{"formula": "manganese", "sg": "Im-3m", "case": "dilute solid solution of calcium", "xc": "ML-DFT-r2SCAN", "enthalpy of solution from the pure element [eV]": 2.07}